Estimates for ideal, clean interfaces

{"formula": "α-Pt2Si(112)/cubic MnS(100) stack", "xc": "estimated r²SCAN+rVV10", "remark": "this method failed a lab check: work of separation", "W_sep [J/m²]": 1.2}